Estimated by a model fitted to DFT

| compound | functional | remark | work of separation [J/m²] |
|---|---|---|---|
| Pnma BiCuS2(001) on F-43m TiPtGe(100) | ML-estimated r²SCAN+rVV10 | - | 1.84 |
| Ag2BaSnS4(100) deposited on Ge4As2Te7(0001) | ML-estimated r²SCAN+rVV10 | - | 0.32 |
| CoO-terminated PtCoO2(01−11) covered by Rh(001) | ML-estimated r²SCAN+rVV10 | this method has passed no lab check, and failed one on pairs that react | 2.98 |
| Fm-3m Ir2P(110) on Cmc21 Si2N2O(100) | ML-estimated r²SCAN+rVV10 | this method failed a lab check: work of separation | 2.32 |
| Pm-3m K3OI(100) on Fm-3m PbF2(111) | ML-estimated r²SCAN+rVV10 | - | 1.06 |
| Mg2GeO4(111) deposited on BaCu2O2(100) | ML-estimated r²SCAN+rVV10 | - | 1.97 |
| AgAlTe2(101) deposited on CdF2(110) | ML-estimated r²SCAN+rVV10 | - | 0.8 |
| YPtSb(110) deposited on NaF(100) | ML-estimated r²SCAN+rVV10 | - | 0.63 |
| Sr2In2O5(100) deposited on SrH2(001) | ML-estimated r²SCAN+rVV10 | - | 2.22 |
| CaAg(010) deposited on Mg3Sb2(10-11) | ML-estimated r²SCAN+rVV10 | this method failed a lab check: work of separation | 1.1 |
| ErAs(100) deposited on Ta3N5(001) | ML-estimated r²SCAN+rVV10 | this method failed a lab check: work of separation | 1.44 |
| Cu2CdSiTe4(001) deposited on Ca2PI(10-14) | ML-estimated r²SCAN+rVV10 | - | 0.65 |
| Al-terminated Nb2AlC(0001) covered by Al3Sc(111) | ML-estimated r²SCAN+rVV10 | this method has passed no lab check, and failed one on pairs that react | 2.59 |
| CoGa3(100) deposited on Sm(0001) | ML-estimated r²SCAN+rVV10 | - | 2.9 |
| V3S(101) deposited on Hf2S(0001) | ML-estimated r²SCAN+rVV10 | - | 3.82 |
| Cmcm BaZnOS(011) on Pnma BiCuS2(100) | ML-estimated r²SCAN+rVV10 | - | 0.81 |
| MnPt(101) deposited on ZnO(10-10) | ML-estimated r²SCAN+rVV10 | this method failed a lab check: work of separation | 1.71 |
| P63mc InN(10-10) on Pm-3m TlCl(110) | ML-estimated r²SCAN+rVV10 | - | 0.77 |
| Pnnm Bi2O2S(021) on P-3m1 Pr2O2S(0001) | ML-estimated r²SCAN+rVV10 | - | 0.69 |
| HoRh(110) deposited on SrAg5(11-21) | ML-estimated r²SCAN+rVV10 | - | 2.03 |
| P63/mmc Ta2AlC(0001) on Pm-3m TbHg(111) | ML-estimated r²SCAN+rVV10 | - | 3.33 |
| Zr(0001) deposited on SrPo(100) | ML-estimated r²SCAN+rVV10 | this method failed a lab check: work of separation | 1.27 |
| Mg2PN3(100) deposited on AlF3(0001) | ML-estimated r²SCAN+rVV10 | - | 0.55 |
| Fm-3m Al(111) on I4/mmm NbGa3(112) | ML-estimated r²SCAN+rVV10 | - | 2.4 |